Surrogate-model predictions.

| formula | space group | method | remark | result |
|---|---|---|---|---|
| CoFe₇Mo₁₂O₄₈ | P1 | ML-r2SCAN+U | - | modulus of rigidity 24.1 GPa |
| CuS₂(100) deposited on GaP(100) | - | ML-r2SCAN+rVV10 | this method failed a lab check | separation work 1.28 J m⁻² |
| film of CdF₂(111) on AgCuS(001) | - | ML-r2SCAN+rVV10 with HSE06 band edges | - | valence band offset (CdF₂ relative to AgCuS) -4.22 eV |
| CuZn(110) on YVO4(110) (zircon structure) | - | ML-r2SCAN+rVV10 with HSE06 band edges | - | n-type SBH 0.34 eV |